Machine-learning estimates, not calculations

CaAg(001) deposited on scandium trialuminide (100)
functional: surrogate r2SCAN+rVV10
W$_{sep}$: 2.02 J/m²

Ir$_{3}$Si(110) deposited on BaMg$_{2}$As$_{2}$(0001)
functional: surrogate r2SCAN+rVV10
remark: this method failed a lab check: work of separation
W$_{sep}$: 2.84 J/m²

P63/mmc Ru(10-10) on Im-3m Ra(110)
functional: surrogate r2SCAN+rVV10
W$_{sep}$: 2.37 J/m²

P-6m2 WN(10-10) on I4/mmm In(001)
functional: surrogate r2SCAN+rVV10
W$_{sep}$: 1.13 J/m²

Mo$_{3}$Ga(111) deposited on cobalt aluminide (110)
functional: surrogate r2SCAN+rVV10
W$_{sep}$: 3.89 J/m²

gadolinium antimonide (100) deposited on silicon(100)
functional: surrogate r2SCAN+rVV10
remark: this method failed a lab check: work of separation
W$_{sep}$: 1.54 J/m²

TaIr$_{3}$(100) deposited on Nb$_{2}$AlC(0001)
functional: surrogate r2SCAN+rVV10
W$_{sep}$: 6.65 J/m²

strontium oxide (100) deposited on indium niobate (110)
functional: surrogate r2SCAN+rVV10
W$_{sep}$: 1.03 J/m²

CoGa(110) deposited on Zr$_{3}$Te(110)
functional: surrogate r2SCAN+rVV10
W$_{sep}$: 3.84 J/m²

LaCuO$_{3}$(11$\bar{2}$0) deposited on cadmium diphosphide (100)
functional: surrogate r2SCAN+rVV10
remark: this method failed a lab check: work of separation
W$_{sep}$: 1.98 J/m²

lutetium monosulfide (100) deposited on Cu$_{3}$Sn(001)
functional: surrogate r2SCAN+rVV10
W$_{sep}$: 1.51 J/m²

BaNb$_{4}$O$_{6}$(100) deposited on yttrium fluorosulfide (10$\bar{1}$0)
functional: surrogate r2SCAN+rVV10
remark: this method failed a lab check: work of separation
W$_{sep}$: 1.01 J/m²

Cu3Au(111) on GaPO4(01−12) (berlinite structure)
functional: surrogate r2SCAN+rVV10
remark: this method failed a lab check: a work of adhesion's change between two substrates
W$_{sep}$: 0.98 J/m²

rhodium(111)/calcium oxide (001) (rock salt structure) interface
functional: surrogate r2SCAN+rVV10
remark: this method failed a lab check: a work of adhesion's change between two substrates
W$_{sep}$: 1.17 J/m²

P63/mmc Cr2AlC(10-10) on I41/amd Sn(110)
functional: surrogate r2SCAN+rVV10
W$_{sep}$: 1.72 J/m²

copper diselenide (001) deposited on hafnium(10$\bar{1}$0)
functional: surrogate r2SCAN+rVV10
W$_{sep}$: 3.91 J/m²

vanadium(100) deposited on Cu$_{2}$HgSiS$_{4}$(010)
functional: surrogate r2SCAN+rVV10
remark: this method failed a lab check: work of separation
W$_{sep}$: 3.43 J/m²

TaNi$_{2}$(110) deposited on tungsten mononitride (0001)
functional: surrogate r2SCAN+rVV10
W$_{sep}$: 5.8 J/m²

P63/mmc Be(10-11) on P6/mmm ThNi2(10-11)
functional: surrogate r2SCAN+rVV10
W$_{sep}$: 3.2 J/m²

TiRu(100) deposited on BaCu$_{2}$S$_{2}$(001)
functional: surrogate r2SCAN+rVV10
remark: this method failed a lab check: work of separation
W$_{sep}$: 3.23 J/m²

copper dialuminide (101) deposited on SmSF(001)
functional: surrogate r2SCAN+rVV10
remark: this method failed a lab check: work of separation
W$_{sep}$: 1.04 J/m²

hafnium disilicide (001) deposited on hafnium digermanide (010)
functional: surrogate r2SCAN+rVV10
W$_{sep}$: 2.64 J/m²

cadmium(0001) deposited on chromium monoboride (021)
functional: surrogate r2SCAN+rVV10
W$_{sep}$: 2.56 J/m²

strontium(111)/vanadium pentoxide (001) (shcherbinaite structure) interface
functional: surrogate r2SCAN+rVV10
remark: this method failed a lab check: a work of adhesion's change between two substrates
W$_{sep}$: 3.15 J/m²

Rh(001) on LaOBr(001) (matlockite structure)
functional: surrogate r2SCAN+rVV10
remark: this method failed a lab check: a work of adhesion's change between two substrates
W$_{sep}$: 0.79 J/m²

Ta(110) on C(001) (diamond structure)
functional: surrogate r2SCAN+rVV10
remark: this method failed its lab check
W$_{sep}$: 4.45 J/m²

V$_{8}$N(110) deposited on Ba$_{2}$ZnN$_{2}$(001)
functional: surrogate r2SCAN+rVV10
remark: this method failed a lab check: work of separation
W$_{sep}$: 2.18 J/m²

cerium(001)/dimolybdenum nitride (101) (anti-anatase structure) interface
functional: surrogate r2SCAN+rVV10
remark: this method has passed no lab check, and failed one on pairs that react
W$_{sep}$: 3.84 J/m²

Al$_{3}$Sc(111)/titanium carbide (110) (rock salt structure) interface
functional: surrogate r2SCAN+rVV10
remark: this method has passed no lab check, and failed one on pairs that react
W$_{sep}$: 4.02 J/m²

barium oxide (100) deposited on lithium telluride (110)
functional: surrogate r2SCAN+rVV10
W$_{sep}$: 0.49 J/m²

nickel disilicide (110) deposited on NbRh$_{3}$(100)
functional: surrogate r2SCAN+rVV10
W$_{sep}$: 4.35 J/m²

zirconium ditelluride (0001) deposited on titanium dioxide (110) (P4$_{2}$/mnm)
functional: surrogate r2SCAN+rVV10
remark: this method failed a lab check: work of separation
W$_{sep}$: 0.22 J/m²